Approximate values from a learned model for possibly hypothetical materials (not first-principles results).

Crystal  Symmetry  System  Theory  Remark  ε(+/0) − E$_v$ [eV]
UTiSeSO$_{10}$  P$\bar{4}$3m  oxygen vacancy defect (Vac$_\text{O}$)  ML-HSE06  further charges may be stable  1.8
Na$_3$BAs$_2$  C2/c  sodium interstitial (Na$_\text{i}$)  ML-HSE06  further charges may be stable  1.9
CaZn$_3$O$_4$  Pmn2$_1$  oxygen interstitial (O$_\text{i}$)  ML-r2SCAN with HSE06 band edges  further charges may be stable  0.8
Ca3HfZr2N6  C2/m  La on Ca's site  ML-HSE06  further charges may be stable  1.4
defect chalcopyrite ZnAl$_2$Se$_4$  -  antisite selenium on the zinc sublattice (Se$_\text{Zn}$)  ML-DD-RSH-CAM  further charges may be stable  1.0
K2Cu2ThTe4  C2/m  Ti on Th's site  ML-HSE06  further charges may be stable  0.0
Mg2InSbN4  Pmn21  Al on Mg's site  ML-HSE06  further charges may be stable  2.2
HfCoAs  F$\bar{4}$3m  cobalt interstitial (Co$_\text{i}$)  ML-r2SCAN with HSE06 band edges  further charges may be stable  1.2
Te$_2$Se  P6$_3$mc  substitutional bromine on the selenium site (Br$_\text{Se}$)  ML-HSE06  further charges may be stable  0.8
NaCuZrS$_3$  Cmcm  substitutional nickel on the copper site (Ni$_\text{Cu}$)  ML-HSE06  further charges may be stable  0.6
Cu₃HoSm₂S₆  Pnma  Hf-on-Ho substitution  ML-r2SCAN with HSE06 band edges  further charges may be stable; 4f levels left out  1.9
Sm$_3$GaS$_6$  Cmc2$_1$  substitutional chlorine on the sulfur site (Cl$_\text{S}$)  ML-HSE06  further charges may be stable; 4f levels left out  2.9
KTa3O8  Cmcm  Cl on O's site  ML-r2SCAN with HSE06 band edges  further charges may be stable  4.2
Li$_2$ScIO$_6$  R3  substitutional germanium on the oxygen site (Ge$_\text{O}$)  ML-r2SCAN with HSE06 band edges  further charges may be stable  3.1
CaGeO$_3$  Pnma  substitutional chlorine on the oxygen site (Cl$_\text{O}$)  ML-HSE06  further charges may be stable  3.9
ZnTa2O6  P42/mnm  F on O's site  ML-HSE06  further charges may be stable  4.0
Hg2In4O2SeS4Cl2  Pm  Hg vacancy  ML-r2SCAN+rVV10 with HSE06 band edges  further charges may be stable  0.7
ZnAu$_2$F$_8$  P2$_1$/c  substitutional sulfur on the fluorine site (S$_\text{F}$)  ML-HSE06  further charges may be stable  1.6
In6TeO12  R-3  F on O's site  ML-r2SCAN with HSE06 band edges  further charges may be stable  2.9
C$_6$H$_{12}$N$_2$O$_8$  P2$_1$/c  substitutional tungsten on the hydrogen site (W$_\text{H}$)  ML-r2SCAN with HSE06 band edges  further charges may be stable  3.1
ordered WSe$_{0.5}$S$_{1.5}$  Pm  substitutional bromine on the sulfur site (Br$_\text{S}$)  ML-HSE06  further charges may be stable  1.2
ZnGeAs$_2$  I$\bar{4}$2d  antisite arsenic on the germanium sublattice (As$_\text{Ge}$)  ML-HSE06  further charges may be stable  0.9
ZnP$_2$  P4$_3$2$_1$2  substitutional carbon on the phosphorus site (C$_\text{P}$)  ML-DD-RSH-CAM  further charges may be stable  0.3
C20H12Br2N2  P-1  P on C's site  ML-HSE06  further charges may be stable  1.3